Approximate values from a learned model for real and hypothetical materials (not first-principles results):

When PtCuF6 (C2/c) is calculated with ML-r²SCAN shifted to the HSE06 gap, the static electronic birefringence is 0.058.

We ran ML-r2SCAN on Hf₃TaNiSn₂As₂ (Cm) and found that its longitudinal sound velocity is 4.43 km s⁻¹.

We ran ML-r2SCAN on RuGeTe (P2₁) and found that its cohesive energy per atom is 4.35 eV atom⁻¹.

When TaTi₂Al₄Bi (P4/mmm) is calculated with ML-r2SCAN, the ρ0 × λ is 16.8 ×10⁻¹⁶ Ω m².

We ran ML-r²SCAN+U on BiMo2O4 (Fddd) and found that its min. plasma freq. is 0.80 eV.

When BaYO(BO₃) (Pnma) is calculated with ML-r2SCAN, the polaron mass for electrons is 1.29 m_e.

When Ir₂CoIn (Fm3̄m) is calculated with ML-r2SCAN, the bare conduction-electron plasma energy Ep is 4.71 eV.

When Ba₂CaS (Cmcm) is calculated with ML-r2SCAN, the cohesive energy per atom is 3.44 eV atom⁻¹.